Estimated by a model fitted to DFT

We ran estimated r2SCAN+rVV10 on a cubic YIr₂(100)/cubic LiBr(110) junction (remark: this method failed a lab check: work of separation) and found that its work of separation is 0.75 J/m².